Surrogate-model predictions

compound; system; method; Eb (positive if bound) for (K_{Hf}-Li_{Hf})′′′′′′ formed from K_{Hf}′′′ + Li_{Hf}′′′ [eV]
baddeleyite-type HfO2; Li-on-Hf substitution next to a K-on-Hf substitution; ML-DFT-HSE06; -1.14